Calculated results with some random noise added

Formula & Symmetry & System & Functional & Remark & Result \\
\hline
zinc-blende GaAs & - & selenium–copper complex ($\mathrm{Se_{As}}$–$\mathrm{Cu_{Ga}}$) & approximate HSE06 hybrid DFT & - & association energy (E$_{F}$ at the VBM, isolated defects minus complex) 0.36 eV \\
4H-SiC & - & oxygen–nitrogen complex ($\mathrm{O_{i}}$–$\mathrm{N_{i}}$) & approximate HSE06 hybrid DFT & N_i–O_i can rearrange into a lower defect; N_i can rearrange into a lower defect & association energy (neutral defects, isolated defects minus complex) 0.74 eV \\
wurtzite ZnO & P6$_{3}$mc & indium–silver complex ($\mathrm{In_{Zn}}$–$\mathrm{Ag_{Zn}}$) & approximate HSE06 hybrid DFT & - & association energy (neutral defects, isolated defects minus complex) 2.1 eV \\
molybdenite (MoS$_{2}$) & P6$_{3}$/mmc & titanium–oxygen complex ($\mathrm{Ti_{Mo}}$–$\mathrm{O_{S}}$) & approximate HSE06 hybrid DFT & - & association energy ($\mathrm{O_{S}}$[0] + $\mathrm{Ti_{Mo}}$[-1] → ($\mathrm{O_{S}}$–$\mathrm{Ti_{Mo}}$)[-1], isolated defects minus complex) 0.39 eV \\
diamond-cubic C & - & tungsten interstitial migration, net charge 0 & approximate r2SCAN meta-GGA & - & barrier to long-range migration in three dimensions 4.18 eV \\
orthorhombic NiSi & - & vacancy-mediated titanium diffusion on the nickel sublattice & approximate r2SCAN meta-GGA & The lowest form has the vacancy as far from the guest as the definition allows, so they may repel, and be kept together only by the definition & migration barrier height along [0 1 0] 2.51 eV \\
2H-AlN & - & zirconium–carbon complex ($\mathrm{Zr_{Al}}$–$\mathrm{C_{N}}$) & approximate HSE06 hybrid DFT & C_N–Zr_Al(+4) may not be converged & (+3/+4) thermodynamic transition level above the valence band edge 0 eV \\
rhombohedral LaAlO3 & R-3c & vacancy of La next to interstitial H & approximate HSE06 hybrid DFT & the host may rearrange around v_La–H_i(+2); a lower state of v_La–H_i(+2) may be missing; the host may rearrange around v_La–H_i(+1) & (+1/+2) thermodynamic transition level above the valence band edge 0.14 eV \\
diamond-cubic Ge & - & vacancy–phosphorus complex ($\mathrm{v_{Ge}}$–$\mathrm{P_{Ge}}$) & approximate HSE06 hybrid DFT & - & (-1/0) thermodynamic transition level above the valence band edge 0.58 eV \\
diamond cubic Si & Fd$\bar{3}$m & sodium–carbon complex ($\mathrm{Na_{i}}$–$\mathrm{C_{Si}}$) & approximate HSE06 hybrid DFT & the host may rearrange around C_Si–Na_i(-1) & (-1/+1) thermodynamic transition level above the valence band edge 0.77 eV \\
bixbyite In$_{2}$O$_{3}$ & - & nitrogen–fluorine complex ($\mathrm{N_{O}}$–$\mathrm{F_{O}}$) & approximate HSE06 hybrid DFT & - & (+2/+3) thermodynamic transition level above the valence band edge 1.37 eV \\
beta-Ga$_{2}$O$_{3}$ & C2/m & hydrogen–tin complex ($\mathrm{H_{i}}$–$\mathrm{Sn_{Ga}}$) & approximate HSE06 hybrid DFT & - & association energy (E$_{F}$ at the CBM, isolated defects minus complex) 0.04 eV \\